# Properties predicted by machine learning

Within ML-r2SCAN, the barium–hafnium anti-site defect pair in BaHf3S6 (space group R-3) (charge: 0) is found to have an energy required to interchange two atoms on nearby lattice sites of 3.29 eV.
The silicon–niobium anti-site defect pair in YbNbSiO5 (space group P-1) (charge: 0) was studied in ML-r2SCAN, where its energy required to interchange two atoms on nearby lattice sites equals 2.19 eV.
The niobium–palladium anti-site defect pair in NbPd2 (space group Immm) (charge: 0) was studied in ML-r2SCAN, where its energy required to interchange two atoms on nearby lattice sites equals 1.70 eV.
The scandium–germanium anti-site defect pair in scandium pyrogermanate (Sc2Ge2O7) (space group Fd-3m) (charge: 0) was studied in ML-r2SCAN, where its energy required to interchange two atoms on nearby lattice sites equals 3.06 eV.
Within ML-r2SCAN, the scandium–tin anti-site defect pair in Sc3ReNi4Sn7 (space group P63/mmc) (charge: 0) is found to have an energy required to interchange two atoms on nearby lattice sites of 1.29 eV.
The tin–germanium anti-site defect pair in Sn2GeSe3 (space group Imm2) (charge: 0) was studied in ML-r2SCAN, where its energy required to interchange two atoms on nearby lattice sites equals -0.08 eV.
The iridium–manganese anti-site defect pair in Mn5Ir7 (space group C2/m) (charge: 0) was studied in ML-r²SCAN+rVV10, where its energy required to interchange two atoms on nearby lattice sites equals 0.44 eV.
The barium–calcium anti-site defect pair in Ba3Ca2Si2N6 (space group P-43m) (charge: 0) was studied in ML-r2SCAN, where its energy required to interchange two atoms on nearby lattice sites equals 0.99 eV.
Ge and Ga on each other's sites in ZnGa2Ge9 (space group P6/mmm) (charge: 0) was studied in ML-r2SCAN, where its energy required to interchange two atoms on nearby lattice sites equals 0.04 eV.
Within ML-r2SCAN, the rhodium–gallium anti-site defect pair in Y3RhGa3 (space group Pnma) (charge: 0) is found to have an energy required to interchange two atoms on nearby lattice sites of 0.84 eV.
The tellurium–sulfur anti-site defect pair in Nb2TeS10 (space group P21212) (charge: 0) was studied in ML-r²SCAN+rVV10, where its energy required to interchange two atoms on nearby lattice sites equals 0.64 eV.
Within ML-r2SCAN, O and Cr on each other's sites in O2CrN3 (space group P-1) (charge: 0) is found to have an energy required to interchange two atoms on nearby lattice sites of 6.42 eV.
Within ML-r2SCAN, the copper–germanium anti-site defect pair in Nb5Cu4Ge4 (space group I4/m) (charge: 0) is found to have an energy required to interchange two atoms on nearby lattice sites of 1.69 eV.
Within ML-r2SCAN, Ag and Fe on each other's sites in Zr5Fe4Ag (space group P4/mmm) (charge: 0) is found to have an energy required to interchange two atoms on nearby lattice sites of 0.00 eV.
Within ML-r2SCAN, the manganese–silicon anti-site defect pair in Heusler Rh2MnSi (charge: 0) is found to have an energy required to interchange two atoms on nearby lattice sites of 0.82 eV.
Within ML-r2SCAN, the indium–copper anti-site defect pair in Sc4Pd2CuIn (space group R-3m) (charge: 0) is found to have an energy required to interchange two atoms on nearby lattice sites of 0.07 eV.